Machine-learning estimates, not calculations

estimated r2SCAN+rVV10 run on P63/mmc TiSe(10-10) on Fm-3m Pd(100) finished: interfacial work of separation = 2.7 J/m²
estimated r2SCAN+rVV10 run on bcc Ta(110)/orthorhombic BaAg₂(121) finished: interfacial work of separation = 2.02 J/m²
estimated r2SCAN+rVV10 run on tetragonal TiAlN₂(001) [rock salt (100)]/rhombohedral B₁₃C₂(0001) finished: interfacial work of separation = 2.88 J/m²
estimated r2SCAN+rVV10 run on cubic BaMoO₃(111)/tetragonal KAgO(101) (remark: this method failed a lab check: work of separation) finished: interfacial work of separation = 1.49 J/m²
estimated r2SCAN+rVV10 run on cubic BaMoO₃(100)/antiperovskite Ti₃AlN(110) finished: interfacial work of separation = 4.39 J/m²
estimated r2SCAN+rVV10 run on Pm-3m Ni3Si(110) on P4/mmm TiAl(110) finished: interfacial work of separation = 4.41 J/m²
estimated r2SCAN+rVV10 run on cubic PbTe(100)/matlockite-type PbBrF(001) finished: interfacial work of separation = 0.24 J/m²
estimated r2SCAN+rVV10 run on rhombohedral RbLuSe₂(10-14)/trigonal CaCd₂Sb₂(0001) finished: interfacial work of separation = 0.59 J/m²
estimated r2SCAN+rVV10 run on hexagonal TaB₂(10-11)/monoclinic CaGa₄O₇(20-1) (remark: this method failed a lab check: work of separation) finished: interfacial work of separation = 1.25 J/m²
estimated r2SCAN+rVV10 run on Fm-3m Pb(100) on Cmm2 V2MoO8(010) (remark: this method failed a lab check: work of separation) finished: interfacial work of separation = 1.02 J/m²
estimated r2SCAN+rVV10 run on Pbam Ru5Si3(010) on P4/mbm Hf3Ge2(111) finished: interfacial work of separation = 4.37 J/m²
estimated r2SCAN+rVV10 run on rhombohedral YOF(0001)/cubic BeSe(110) finished: interfacial work of separation = 0.52 J/m²